Estimated by a model fitted to DFT

ML-predicted HSE06 hybrid DFT predicts that Sn on Hf's site next to interstitial Mn in monoclinic HfO2 (P21/c) (remark: shallow levels aren't counted) has a (+3/+2) level's depth below the conduction band minimum of 3.67 eV.